# Output of a DFT surrogate for real and hypothetical materials

Tl2B2Te5 in Cmcm by ML-r2SCAN+rVV10 shifted to the HSE06 gap => estimated absorption edge offset above Eg 0.354 eV
Na2Al2TeS3 in C2 by ML-r2SCAN shifted to the HSE06 gap => photon energy hν at the 10 per micron onset of direct absorption 4.65 eV
Tl2Pm2SnO6 in Pbam by ML-r2SCAN+rVV10 shifted to the HSE06 gap => index of refraction n for 589 nm light 2.33
magnesium hexafluoroantimonate (MgSb2F12) in P-1 by ML-r2SCAN+rVV10 and r2SCAN => largest ωLO among the polar modes 725 cm⁻¹
scandium palladium arsenide (Sc3Pd2As4) in C2/m by ML-r²SCAN => αs (opaque sample) 49.9 %
calcium manganese arsenide (CaMnAs2) in Fmm2 by ML-r²SCAN => vF,rms 4.62 ×10⁵ m/s
praseodymium yttrium nickel carbide (PrYNi5C4) in R3 by ML-r²SCAN => density of states at the Fermi level 0.455 per eV per atom
Na2Li4HfTe4S in P21/c by ML-r2SCAN with spin–orbit coupling => conduction-electron spin splitting 0.0 meV